Estimated by a model fitted to DFT

crystal	symmetry	system	functional	remark	result
ordered Hf0.5Zr0.5O2	#7	B_{Zr}-Al_{Zr} complex, ordered alloy	ML-estimated hybrid DFT (HSE06)	shallow levels aren't counted	transition level above valence band (-2/-4) 5.43 eV
HfO2	#29	Sc_{Hf}-Mo_{Hf} complex	ML-hybrid DFT (HSE06)	shallow levels aren't counted	transition level above valence band (+2/+1) 0.4 eV